formula  space group  system  functional  remark  result
LaTaO4  P2_1/c, #14  H_i  ML-DD-RSH-CAM  further charges may be stable  (+/0) level relative to the valence band maximum 5.19 eV
amorphous Al57Si43 oxynitride with 10% N  -  -  an ML model of a learned potential  -  ρ 2.67 g/cm3
BiYO3  Pcca, #54  (012)-oriented surface  ML-r2SCAN+U  -  ionization energy 5.50 eV
a-Al0.11Te0.07Se0.82  -  -  ML-r2SCAN  a learned potential made the glass  static dielectric constant 10.5
Ga(010) on top of Li2O(110) (antifluorite type)  -  -  ML-r2SCAN+rVV10  this method failed a lab check  W_sep 0.95 J m⁻²
AgPd(CO3)2  P-1  -  ML-r2SCAN  -  κL (avg., isotopically pure, 300 K, r2SCAN-BTE) 3.4 W/m-K
Ge11H15ClN4  P2_1, #4  -  ML-r2SCAN+rVV10  -  conduction-band effective mass 1.27 m_e
Rb2WF6  Fm-3m, #225  -  ML-r2SCAN+U+rVV10 and HSE06  -  static εr 5.14
Ba2YZn3Ga5SiRh3  R-3m, #166  (10-14)-oriented surface  ML-BEEF-vdW, on RPBE's structures  -  BEEF-vdW hydrogen adsorption energy E_ads -0.30 eV
In0.75Ga0.25As0.75Sb0.25/Al0.6875Ga0.3125As0.5Sb0.5 heterostructure grown on ZnSe(110)  -  -  ML-HSE06 + spin-orbit coupling  this method failed a lab check  conduction band offset ΔEc (positive if lower in In0.75Ga0.25As0.75Sb0.25) 0.56 eV
Au7GaGe2  Cmmm  (001) surface  ML-r2SCAN  -  *OH adsorption energy ΔE from r2SCAN 0.11 eV
ScPd5Tc2  I4/mmm, #139  -  ML-r2SCAN  -  formation energy from the elements -0.31 eV atom⁻¹
La2Pd2O5  P4_2/m, #84  F_O, in the growth environment that most promotes this defect  ML-r2SCAN with HSE06 band edges  further charges may be stable  formation energy (EF = Eg/2) 1.08 eV
Ni24Al7Sb  R-3  -  ML-r2SCAN  -  estimated electronic band gap 0.00 eV
Tb contact on AlN(0001)  -  -  ML-r2SCAN with HSE06 band edges  this method failed a lab check; 4f levels left out  Schottky barrier Φn 1.99 eV
amorphous Sn5Te95  -  -  ML-r2SCAN with HSE06's shift  a learned potential made the glass; this method failed a lab check  estimated Tauc-plot optical bandgap 0.37 eV